Calculated results with some random noise added

Q: What does approximate HSE06 give for the Al monovacancy next to Y on the Al sublattice in wurtzite AlN in P63mc (remark: Y_Al–v_Al(+1) can rearrange into a lower defect; Y_Al–v_Al can rearrange into a lower defect; the host may rearrange around Y_Al–v_Al(+1); v_Al can rearrange into a lower defect)?
A: The binding energy associated with Y_Al(0) + v_Al(+1) → Y_Al–v_Al(+1) is -0.03 eV.

Q: What does approximate HSE06 give for Al on Si's site next to C on N's site in β-Si3N4?
A: The energy gain upon Al_Si(-1) + C_N(0) → Al_Si–C_N(-1) is -0.53 eV.

Task: estimate the approximate HSE06 result for Cd on Ga's site next to Zn on Ga's site in 3C-GaP.
Answer: binding energy (positive if they attract) (Cd_Ga(-1) + Zn_Ga(-1) + 2 h⁺ → Cd_Ga–Zn_Ga(0)) 0.68 eV

Task: estimate the approximate HSE06 result for In on Si's site next to Sn on Si's site in silicon (remark: at or just beyond a band edge in HSE06).
Answer: CBM-referenced depth of ε(+1/0) 0.79 eV

Task: estimate the approximate HSE06 result for As on N's site next to Cd on Ga's site in α-GaN (remark: As_N–Cd_Ga can rearrange into a lower defect).
Answer: transition level above valence band (+1/0) 0.32 eV

Q: What does approximate HSE06 give for the V_S defect next to the S vacancy in 2H-MoS2 (remark: v_S–v_S(-3) has its parts in two layers; v_S–v_S(-4) has its parts in two layers; v_S–v_S(-4) may not be converged; at or just beyond a band edge in HSE06)?
A: The E_C − ε(-3/-4) is -0.19 eV.

Q: What does approximate HSE06 give for the Cl_C substitutional defect paired with Sc at a site normally held by Si at nearest-neighbour distance in 4H-SiC in P63mc?
A: The binding energy (positive if they attract) (Cl_C(+2) + Sc_Si(-1) → Cl_C–Sc_Si(+1)) is 1.76 eV.

Task: estimate the approximate r2SCAN result for migration of interstitial As in GeO2 in P42/mnm (rutile, charge +3).
Answer: energy barrier for diffusion (excluding formation) (along [0 1 0]) 2.04 eV

Task: estimate the approximate HSE06 result for the W_In substitutional defect and C at a site normally held by O on neighbouring sites in bixbyite In2O3 (remark: a level of C_O–W_In may be missing).
Answer: binding energy with the Fermi level at the conduction band's bottom 2.58 eV

Task: estimate the approximate HSE06 result for a vacancy on the aluminum site next to an oxygen vacancy in α-Al2O3 in R-3c.
Answer: transition level above valence band (0/-1) 1.86 eV

Q: What does approximate HSE06 give for substitutional iron on the titanium sublattice next to a vacant oxygen site in antiferrodistortive SrTiO3 (remark: sensitive to the host's soft mode; the perfect host can distort, which the reference lacks)?
A: The transition level above valence band (+2/+1) is 0.57 eV.

Task: estimate the approximate HSE06 result for a complex of the Ga-on-Sn substitution and F on the O sublattice at nearest-neighbour separation in rutile SnO2.
Answer: energy gain upon F_O(+1) + Ga_Sn(-1) → F_O–Ga_Sn(0) 0.79 eV

Q: What does approximate HSE06 give for a La_Zr substitution next to a Ti_Zr substitution in monoclinic ZrO2 in P21/c (remark: the host may rearrange around La_Zr–Ti_Zr(+1); the host may rearrange around La_Zr–Ti_Zr(+2))?
A: The thermodynamic +2/+1 level above the valence band is 0.41 eV.

Q: What does approximate HSE06 give for Al at a Si site in orthorhombic Si2N2O?
A: The +1/0 level, VBM-referenced is 0.14 eV.

Task: estimate the approximate HSE06 result for a Ga_Cd substitution next to a missing Cd atom in zinc-blende CdTe in F-43m.
Answer: binding energy with pair and constituents neutral 1.32 eV

Q: What does approximate HSE06 give for La substituting for Hf directly beside a single Sr atom replacing Hf in HfZrO4 in Pc (an ordered alloy) (remark: the host may rearrange around La_Hf–Sr_Hf(+2); the host may rearrange around La_Hf–Sr_Hf(+1))?
A: The (+2/+1) level measured from the valence band maximum is 0.41 eV.